Estimates, from a fitted model

# ML-estimated Debye temperature Θ_D [K]; ML-estimated melting temperature T_m [K]; ML-estimated modulus of compression [GPa]
PrCGe$_2$Mo$_2$ | 350 1882 151
Ba$_{0.92}$Mg$_{0.08}$Al$_2$As$_2$ (I4/mmm, #139) | 280 1627 49.4
CaZrTiNbAl | 310 1399 78
CaCu2As2 | 280 1270 74
CaPdGe | 280 1432 79
NdO6 | 270 736 34.7
ZrP$_{0.04}$Ge$_{0.96}$ | 420 2176 133
EuGe$_2$P$_2$ | 300 1279 53
Bi$_{1.9}$Sb$_{0.1}$Rh$_{3.5}$S$_2$ | 200 1248 107
NdYbIr$_2$ | 170 1754 120
ErMn$_5$In$_2$ | 300 1431 82
YAgGe | 340 1752 93
CaBe$_2$Sb$_2$ | 320 1476 57
LiMnP (P4/nmm, #129) | 410 1386 48.8
La$_{0.8}$Cs$_{0.2}$Cu$_{0.4}$Te$_2$ | 180 1352 42.4
CeNiN$_2$ | 430 1885 164
TaGeCo | 410 1851 207
LaOs$_4$S$_{12}$ (Im-3, #204) | 310 1473 98
LuPt$_2$ | 250 2445 196
LuTi$_2$ | 260 1662 78
I-42m MgGeCu2Se4 | 260 1113 64
LaRhAl$_4$Ge$_2$ | 370 1531 96
TiO$_{12}$ | 290 370 13.6
HoTa$_{0.8}$Ge$_{0.2}$Zr | 220 1735 81